Properties predicted by machine learning (not simulated directly):

Q: What does ML-HSE06 give for MgFeO(BO3) in Pnma?
A: The electronic dielectric constant is 3.7.